# Surrogate-model predictions for possibly hypothetical materials

Task: estimate the ML-r2SCAN+U result for MnCu$_2$SiF$_{12}$ (P4).
Answer: electron effective mass 6.3 electron masses

Q: What does ML-r2SCAN+rVV10 with HSE06 band edges give for F-43m InAs(110) on R-3m Sb2Te3(0001)?
A: The valence offset (film less substrate) is -0.07 eV.

Q: What does ML-r2SCAN+U give for Sr$_4$NiO$_5$ (Pmmm)?
A: The formation energy is -2.63 eV per atom.

Task: estimate the ML-r2SCAN meta-GGA result for Ni$_3$Cu (Imm2).
Answer: mean linear thermal expansion at 300 K 12.1 ppm/K

Task: estimate the ML-r2SCAN meta-GGA result for a (100)-oriented surface of Cr$_7$Te$_8$ (C2/m).
Answer: work function 4.73 eV

Task: estimate the ML-r2SCAN+U, with HSE06's ε∞ result for W$_2$Si$_2$O$_7$ (C2/m).
Answer: static dielectric constant 7.8

Task: estimate the ML-r2SCAN+U result for MgMn$_2$WO$_6$ (P2$_1$/c).
Answer: bulk modulus 156 GPa

Q: What does ML-r2SCAN meta-GGA give for amorphous Zr51Mo32Pd17 oxide (remark: a learned potential made the glass)?
A: The static dielectric constant is 17.9.

Task: estimate the ML-HSE06 hybrid DFT result for Cu$_2$NiPSe$_4$ (P1).
Answer: predicted band gap 0.88 eV

Q: What does ML-HSE06 hybrid DFT give for LiAcW$_2$O$_8$ (P$\bar{1}$)?
A: The predicted band gap is 5.27 eV.

Q: What does ML-r2SCAN+rVV10 give for BL CuI(OH) (remark: this method failed a lab check)?
A: The work of separation is 0.347 J/m².

Q: What does ML-HSE06 hybrid DFT give for Rb$_4$Be$_3$O$_5$ (C2/c)?
A: The predicted band gap is 4.57 eV.

Task: estimate the ML-r2SCAN+rVV10 with HSE06 band edges result for orthorhombic AlGaN$_2$(100) [wurtzite (11-20)] grown on rhombohedral CaCN$_2$(01$\bar{1}$2).
Answer: valence offset (film less substrate) 0.09 eV

Q: What does ML-r2SCAN meta-GGA give for Na$_3$Zn$_9$Sn$_5$Sb$_{15}$ (R3)?
A: The hole mass is 0.44 m_e.

Task: estimate the ML-r2SCAN+rVV10 with HSE06 band edges result for Ag-site Dy in Ag₂In₂Te₃S (C2) (remark: further charges may be stable; 4f levels left out).
Answer: transition level above valence band (+1/0) 1.04 eV

Task: estimate the ML-r2SCAN meta-GGA result for a (2$\bar{1}$$\bar{1}$1)-oriented surface of Nd$_6$Hg$_3$TiSe$_{14}$ (P3).
Answer: surface energy 0.52 J/m²

Q: What does ML-r2SCAN+rVV10 give for amorphous Ga85Zn15 oxide (remark: a learned potential made the glass)?
A: The formation energy is -1.95 eV/atom.

Task: estimate the ML-r2SCAN meta-GGA result for Sc3CoC4 on ZnTe(001).
Answer: interface energy -0.17 J/m²

Task: estimate the ML-r2SCAN with HSE06 band edges result for C$_{N}$ in Ba$_2$VN$_3$ (Cmce) (in the growth that favours it most) (remark: further charges may be stable).
Answer: formation energy with Fermi level in mid gap 1.35 eV

Task: estimate the ML-r2SCAN meta-GGA result for a (201)-oriented surface of MgLu$_2$Cu$_2$ (P4/mbm).
Answer: work function 3.53 eV

Task: estimate the ML-r2SCAN meta-GGA result for ZrNiRh$_2$ (P4/mmm).
Answer: formation energy -0.65 eV per atom

Task: estimate the ML-DD-RSH-CAM result for Mg on In's site in InAl3O6 (P-1) (remark: further charges may be stable).
Answer: transition level above valence band (+1/0) 1.00 eV

Task: estimate the ML-r2SCAN+U result for La$_2$CaNiO$_6$ (R$\bar{3}$) (remark: without LO-TO splitting).
Answer: highest zone-center phonon 674 cm⁻¹

Task: estimate the ML-r2SCAN meta-GGA result for the Te–S exchange defect in Sr$_2$In$_2$FeTe$_6$S$_6$ (P2$_1$/c) (charge: 0).
Answer: energy to exchange two nearby atoms 0.45 eV